Estimates only: a machine-learned model predicted what each named method would give, and no value below is a calculation or measurement. Some random noise has been added.

For an interface between Li and Ge(001) containing Na at an interstitial site (remark: an idealized interface), the interfacial segregation energy at the ML-predicted r2SCAN level of theory is about -0.2 eV.
Going by ML-predicted r2SCAN, the interface segregation energy (lowest-energy interface site minus semiconductor bulk site) for a single S interstitial at an interface site in the Fe3Si (D03)/SiGe(110) stack (remark: an idealized interface) should be about -3.30 eV.
For substitutional As on the Si site at the interface of Si(110) with an overlayer of Ir (remark: an idealized interface), ML-predicted r2SCAN gives the best-site segregation energy as -0.46 eV.
In ML-predicted r2SCAN, the solute segregation energy (energy with the dopant at its preferred interface site less that with it in the semiconductor) associated with a single Zn atom replacing Si at the boundary between Si(110) and a film of Zr3Au (relaxed from COD 1510331) (remark: an idealized interface) is -1.90 eV.
